PtAu7Zn4(2-10) (space group #2); an ML model of the study of adsorption in HSE06+D4 (starting from r²SCAN's structures); HSE06-D4 adsorption energy of OH 0.18 eV
Mg2TiAlAgS6(010) (space group #8); an ML model of the study of adsorption in HSE06+D4 (starting from r²SCAN's structures); F adsorption energy (HSE06+D4) -0.44 eV
La2WMn20B6(111) (space group #225); an ML model of the study of adsorption in HSE06+D4 (starting from r²SCAN's structures); HSE06-D4 adsorption energy of NH3 -1.20 eV
Mg4Zn7Al10(0001) (space group #147); an ML model of the study of adsorption in HSE06 (starting from r²SCAN's structures); E_ads of OH (HSE06) -0.97 eV
FeNi6Zn2 (space group P-62m), (21-30) surface; ML-RPBE; E_ads(H) from RPBE -0.53 eV
MoCo3Ni3 (space group P21/m), (010) surface; ML-RPBE; DFT-RPBE OH adsorption energy -0.49 eV
BaMo2Ga2 (space group I4/mmm), (103) surface; ML-RPBE; E_ads(S) from RPBE -2.28 eV
Ta2CuOs(110) (space group #225); ML-DFT-r2SCAN; r²SCAN adsorption energy of OOH 1.86 eV
Cs4Ga2Se5(011) (space group #2); an ML model of the study of adsorption in HSE06 (starting from r²SCAN+rVV10's structures); E_ads of CO (HSE06) -0.11 eV
LaPt3Ge (space group Cmcm), (130) surface; ML-BEEF-vdW, on RPBE's structures; S adsorption energy (BEEF-vdW) -1.54 eV
Sr2Pd6Be (space group Fm-3m), (110) surface; ML-RPBE; DFT-RPBE CH3 adsorption energy 0.71 eV
Ti3GeC2(111) (space group #10); ML-RPBE; DFT-RPBE OH adsorption energy -1.12 eV
ScB2 (space group P6/mmm), (10-11) surface; an ML model of the study of adsorption in HSE06 (starting from r²SCAN's structures); E_ads of CO (HSE06) -1.93 eV
Pt4Ag4Ga (space group R-3m), (01-18) surface; ML-DFT-r2SCAN; r²SCAN adsorption energy of CO -1.89 eV
Sr2Cu2SbAs(0001) (space group #187); an ML model of the study of adsorption in HSE06 (starting from r²SCAN's structures); E_ads of OH (HSE06) -1.61 eV
Ba2Sn2Ge(20-1) (space group #12); ML-DFT-r2SCAN; DFT-r2SCAN adsorption energy of atomic hydrogen -0.03 eV
HgZn3Te4(102) (space group #121); an ML model of the study of adsorption in HSE06+D4 (starting from r²SCAN+rVV10's structures); S adsorption energy (HSE06+D4) 0.54 eV
NiPd3(112) (space group #139); an ML model of the study of adsorption in HSE06 (starting from r²SCAN's structures); E_ads of OH (HSE06) 0.33 eV
Ag2InAlO4(10-10) (space group #164); an ML model of the study of adsorption in HSE06+D4 (starting from r²SCAN's structures); HSE06-D4 adsorption energy of H2O -0.86 eV
Y8CuGa2(51-1) (space group #12); ML-RPBE; E_ads(H) from RPBE -1.04 eV
YScFe4(131) (space group #12); ML-DFT-r2SCAN; r²SCAN adsorption energy of CO -2.70 eV
Ti5Ru6Sn(011) (space group #71); ML-DFT-r2SCAN; DFT-r2SCAN adsorption energy of atomic hydrogen -0.96 eV
Ni2Co3(110) (space group #139); ML-DFT-r2SCAN; r²SCAN adsorption energy of H2O -0.49 eV
TlFe(GaO3)2(21-34) (space group #148); ML-RPBE; DFT-RPBE CH3 adsorption energy 0.23 eV